crystal & symmetry & system & functional & remark & result \\
\hline
glassy SiAlScON (14.8 at.% Si, 13.7 at.% Al, 9.5 at.% Sc, 57 at.% O and 5 at.% N) & - & - & ML-r2SCAN meta-GGA & a learned potential made the glass & predicted gap with tail states 3.66 eV \\
rhombohedral CuRhO2(01-12)/fcc Cu(100) interface, coincidence cell 2 & - & - & ML-r2SCAN+rVV10 & this method failed a lab check & work of separation 2.12 J/m² \\
Y3Ge5 on Ga2AsP(001) & - & - & ML-r2SCAN with HSE06 band edges & this method failed a lab check & electron barrier 0.82 eV \\
monoclinic tantalum oxide nitride & P21/c & point defect Zr_Ta, in the growth that favours it most & ML-r2SCAN with HSE06 band edges & further charges may be stable & formation energy with Fermi level in mid gap 1.48 eV \\
hexagonal AlZnY & P63/mmc & (10-13) surface plane & ML-r2SCAN meta-GGA & - & surface energy 1.30 J/m2 \\
AlGaAs2(001)/ErPt3 interface & - & - & ML-r2SCAN meta-GGA & - & interface energy 0.37 J/m² \\
monoclinic PuS2O6 & P21/c & - & ML-r2SCAN meta-GGA & without LO-TO splitting & highest zone-center phonon frequency 1059 cm-1 \\
hexagonal SnBe4BaO7 & P63mc & - & ML-r2SCAN meta-GGA & - & static dielectric constant 10.8 \\
NaGa(CN2)2 & Pbcn & - & ML-r2SCAN meta-GGA & - & hole mass 1.96 m_e \\
orthorhombic Ra2As2O7 & Imma & - & ML-r2SCAN meta-GGA & - & electronic permittivity 3.84 \\
orthorhombic MnZrScB6 & Pbam & - & ML-r2SCAN meta-GGA & - & formation energy -0.82 eV/atom \\
tetragonal OsMo2Ba3Rb6O18 & P4/m & - & ML-r2SCAN meta-GGA & - & bulk modulus 49.8 GPa \\
tetragonal ZnLi2GeS4 & I-4 & - & ML-HSE06 hybrid DFT & - & electronic permittivity 4.47 \\
CdBiSe2Cl & C2/m & (100) surface & ML-r2SCAN+rVV10 & - & surface energy 0.37 J/m2 \\
triclinic Bi2In2Zn3Sb6O24 & P-1 & point defect C_Sb & ML-r2SCAN with HSE06 band edges & further charges may be stable & transition level above valence band (+1/0) 0.86 eV \\
Ru3Zr/a-HfSiO4 gate stack & - & - & ML-r2SCAN meta-GGA & a learned potential made the glass & unrelaxed work of separation 1.88 J/m² \\